crystal	space group	case	method	remark	result
SiO₂/HfO₂ (amorphous, oxide dipole layer with P/Nb = 75/25)	-	-	ML-r2SCAN	a learned potential made the glass; this method failed a lab check; the HfO2 is largely crystalline	Vth change -0.47 V
MoRu₃Ni₂	P4/mmm	-	ML-r2SCAN	-	bulk modulus B 281 GPa
amorphous Ga40Ti32Sc28 oxide	-	-	ML-r2SCAN	a learned potential made the glass	energy of formation -2.9 eV/atom
Ba₃AgSbO₆	R-3c	at 300 kelvin	ML-r2SCAN	-	phonon thermal conductivity of the isotopically pure crystal 2.0 W/m-K
Fm-3m Co2FeSi(111) on I4/mmm Ca4Bi2O(001)	-	-	ML-r²SCAN+rVV10 with HSE06 band edges	this method failed a lab check	Ec − EF at the interface 0.5 eV
tungsten disilicide/AlGaAs₂(001) Schottky contact	-	-	ML-r2SCAN	-	areal energy density of the interface 2.1 J/m²
amorphous 86SiO₂–14MgO (mol%)	-	-	ML-r2SCAN	a learned potential made the glass	energy of formation -2.9 eV/atom
SrCuOsO₅	C2/c	-	ML-HSE06	-	predicted energy band gap 0.6 eV